Surrogate-model predictions for possibly hypothetical materials (not calculations):

compound & symmetry & functional & result \\
\hline
Ba2Zn2Al & C2/m, #12 & ML-r2SCAN & resistivity scaling figure of merit ρλ for the best axis 20 ×10⁻¹⁶ Ω m² \\
Rb5KCl6 & P4_2/mbc, #135 & ML-r2SCAN + spin-orbit coupling & spin splitting Δ_CB 0 meV \\
P63/m Nb3S4(10-10) on Fm-3m Cu(111), fit 2 & - & ML-r2SCAN+rVV10 & shortest film–substrate distance 2.3 angstrom \\
SrGa12 & I4/mmm, #139 & ML-r2SCAN & cohesive energy of the solid 2.8 eV per atom \\
Sm2ScRhGa3Mg2 & Amm2, #38 & ML-r2SCAN & spectral reflectance R(λ) at 633 nm 54 % \\
C8H8N6CoS2 & P2_1/c, #14 & ML-r2SCAN+rVV10 & Debye temperature (Θ_D) 295 K \\
sodium nitrate & Pnma, #62 & ML-r2SCAN & max. phononic bandgap width 426 1/cm \\
ZnAl2Se2S2 & C2, #5 & ML-r2SCAN shifted to the HSE06 gap & Abbe's number 19 \\